Estimated by a model fitted to DFT

formula; space group; case; functional; result
wurtzite GaN; -; Lu on Ga's site next to a vacancy of N; ML-predicted HSE06; binding energy for E_F pinned at the conduction band's bottom 0.88 eV
beta-Si3N4; P63/m; lithium atom occupying a silicon site paired with an extra, interstitial potassium atom; ML-predicted HSE06; complex binding energy, Li_Si(-2) + K_i(+1) → Li_Si–K_i(-1) 2.22 eV
monoclinic HfO2; P21/c; complex of tungsten substituting for hafnium and interstitial nickel; estimated HSE06; binding energy of the complex formed via W_Hf(0) + Ni_i(0) → W_Hf–Ni_i(0) 0.48 eV
bulk 2H-WS2; -; O_S-Fe_i complex; ML-HSE06; energy gain upon O_S(0) + Fe_i(+1) → O_S–Fe_i(+1) 0.09 eV
theta-Al2O3; C2/m; Fe on Al's site next to Re on Al's site; estimated HSE06; binding energy (positive if they attract) (Fe_Al(0) + Re_Al(+1) → Fe_Al–Re_Al(+1)) 0.26 eV
4H-SiC; P63mc; Pd-on-Si substitution with substitutional B on the Si site as its nearest neighbour; ML-predicted HSE06; Fermi-level-dependent binding energy at the conduction band's bottom -0.71 eV
m-ZrO2; -; Be on Zr's site next to N on O's site; ML-HSE06; stabilization energy of the pair in Be_Zr(-2) + N_O(+2) → Be_Zr–N_O(0) 2.21 eV
wurtzite AlN; -; complex of P on the Al site and P in place of one N atom; surrogate HSE06; complex binding energy with E_F at the conduction band's bottom 1.35 eV
alpha-quartz SiO2; -; extra Be atom between lattice sites and the H_i defect on neighbouring sites; ML-HSE06; binding energy of the pair in charge state +1 3.79 eV
fluorite CaF2; -; single Hf atom replacing Ca with Sc substituting for Ca as its nearest neighbour; ML-estimated HSE06; binding energy (positive if they attract) (Fermi level at the conduction band's bottom) 0.2 eV
hexagonal La2O3; -; Br occupying one O site next to N substituting for O; ML-HSE06; charge-conserving binding energy for Br_O(+1) + N_O(-1) → Br_O–N_O(0) 0.31 eV
bixbyite In2O3; Ia-3; first-neighbour pair formed by the Al_In substitutional defect and the Ca_In substitutional defect; ML-estimated HSE06; binding energy (positive if they attract) (Al_In(+1) + Ca_In(0) → Al_In–Ca_In(+1)) 0.53 eV
silicon; -; complex of a single S atom replacing Si and the Co_i defect at nearest-neighbour separation; ML-estimated HSE06; binding energy (positive if they attract) (between neutral defects) 0.98 eV
zinc-blende CdTe; -; Zn substituting for Cd next to one O atom in an interstitial position; ML-HSE06; complex binding energy, Zn_Cd(0) + O_i(+1) → Zn_Cd–O_i(+1) 0.1 eV
2H-MoS2; -; Fe on Mo's site next to interstitial Cr; estimated HSE06; complex binding energy for total charge +2 0.15 eV
Ge-I; -; Bi on Ge's site next to interstitial Cr; ML-predicted HSE06; pair binding energy (Bi_Ge(+1) + Cr_i(0) + e⁻ → Bi_Ge–Cr_i(0)) 0.21 eV
sinoite (Si2N2O); -; Ca_Si-Nb_Si complex; ML-HSE06; energy lowering upon pairing, Ca_Si(-1) + Nb_Si(+1) → Ca_Si–Nb_Si(0) 1.33 eV
wurtzite ZnO; -; Ga on Zn's site next to interstitial Cu; surrogate HSE06; reaction energy gain for Ga_Zn(+1) + Cu_i(+2) → Ga_Zn–Cu_i(+3) -1.12 eV
zinc-blende GaAs; F-43m; Te occupying one As site next to Cl on the As sublattice; ML-HSE06; binding energy (positive if they attract) (between neutral defects) 0.3 eV
zinc-blende InP; -; Ge on In's site next to S on P's site; ML-HSE06; binding energy of the neutral pair -0.26 eV